# Properties predicted by machine learning for materials that may not exist

We ran ML-r2SCAN+rVV10 on Sr3MgMnTeS4 (P4/mmm) (300 K) and found that its CV is 1.54 MJ/(m³ K).

When Li4OF2 (R-3m) (300 K) is calculated with ML-r2SCAN, the CV is 3.45 MJ/(m³ K).

We ran ML-r2SCAN on BaSr2B6O12 (P21) (at 300 K) and found that its CV is 1.99 MJ/(m³ K).

We ran ML-r2SCAN+U on MgFeSn2S6 (magnesium iron tin sulfide) (P1) (300 K) and found that its CV is 1.72 MJ/(m³ K).